compound  space group  case  method  remark  acceptor ionization energy (-/0) [eV]
Ag<sub>2</sub>BaSe<sub>2</sub>  Pnma, orthorhombic  Cd-on-Ag substitution  ML-HSE06  further charges may be stable  1.56
Al<sub>2</sub>MgO<sub>4</sub>  Fd-3m, cubic  Li-on-Mg substitution  ML-r²SCAN with HSE06 band edges  further charges may be stable  1.80
InTbS<sub>3</sub>  P6<sub>3</sub>cm, hexagonal  In vacancy  ML-HSE06  further charges may be stable; 4f levels left out  1.00
Ra3(BO3)As  P63/mmc  K on Ra's site  ML-HSE06  further charges may be stable  0.10
Zn<sub>2</sub>TeSe  R3m, rhombohedral  Li-on-Zn substitution  ML-DD-RSH-CAM  further charges may be stable  0.04
GaAgTe<sub>2</sub>  I-42d, tetragonal  antisite Ga on the Te sublattice  ML-HSE06  further charges may be stable  0.61
Pb<sub>2</sub>As<sub>2</sub>O<sub>7</sub>  P-1, triclinic  Tl-on-Pb substitution  ML-HSE06  further charges may be stable  1.23
Cu<sub>2</sub>Te<sub>3</sub>SN<sub>4</sub>  Cmc2<sub>1</sub>, orthorhombic  S vacancy  ML-HSE06  further charges may be stable  0.74
WOCl<sub>4</sub>  I4, tetragonal  Tb-on-W substitution  ML-HSE06  further charges may be stable; 4f levels left out  0.88
Ca<sub>5</sub>Si<sub>2</sub>N<sub>6</sub>  C2/m, monoclinic  Li-on-Ca substitution  ML-HSE06  further charges may be stable  0.35
InP  F-43m, cubic  Fe-on-In substitution  ML-HSE06  further charges may be stable  0.68
AlAs2GaSi2  P63mc, hexagonal  Si antisite on the Ga site  ML-HSE06  further charges may be stable  1.59